Predictions of a model fitted to DFT for known or invented materials

1. amorphous La77Y23 oxide: ML-r2SCAN with HSE06's shift (remark: a learned potential made the glass; this method failed a lab check) predicted Tauc gap energy ET 4.9 eV
2. ErCu4Al (space group P-6m2), (0001) surface: ML-DFT (r2SCAN) work function 4.1 eV
3. CuZn(110) on SnO2(110) (rutile structure): ML-r2SCAN+rVV10 (remark: this method failed a lab check) W_sep 1.5 J/m2
4. a-Ti0.74Sn0.22Si0.04O2: ML-DFT (r2SCAN) (remark: a learned potential made the glass) low-frequency dielectric constant 24
5. La4Al4NiRh4W2 (space group P2, monoclinic): ML-DFT (r2SCAN) plasma frequency ωp 2.2 eV
6. Zr2NbNO5F6 (space group I41md, tetragonal): ML-DFT (r2SCAN) predicted bandgap 2.8 eV
7. CaSrCu2Se2F2 (space group P4mm, tetragonal): ML-DFT (r2SCAN) static εr 14
8. NaCd2GaS4 (space group I-42m, tetragonal), neutral sulfur vacancy, S-rich: ML-HSE06+D3 formation enthalpy 3.0 eV
9. K2PbSnIBrCl4 (-112) surface (space group P-1, triclinic): ML-r2SCAN+rVV10 E_vac − E_VBM 5.8 eV
10. CaMg2N2 (space group P-3m1, trigonal): ML-hybrid DFT (HSE06) predicted bandgap 3.2 eV
11. NaY(SeO4)2 (space group I-4, tetragonal): ML-DFT (r2SCAN) (remark: without LO-TO splitting) highest Γ-point phonon frequency 876 1/cm
12. BaCaTm8Sb4O24 (space group P63/m, hexagonal): ML-DFT (r2SCAN) formation energy from the elements -3.1 eV per atom
13. Sc2Au2Zn (space group P4/mbm, tetragonal), neutral gold vacancy, Au-rich: ML-DFT (r2SCAN) formation enthalpy 1.8 eV
14. amorphous Si72Al21Ta7 oxynitride with 5% N: ML-DFT (r2SCAN) (remark: a learned potential made the glass) formation energy E_f -2.8 eV per atom
15. LiBiS2 (space group Cmme): ML-DFT (r2SCAN) average linear thermal expansion coefficient at room temperature 26 ×10⁻⁶ K⁻¹
16. Y2O2Se (space group I4/mmm), interstitial H, in the growth that favours it most: ML-r2SCAN with HSE06 band edges (remark: further charges may be stable) E_form (EF at midgap) 1.7 eV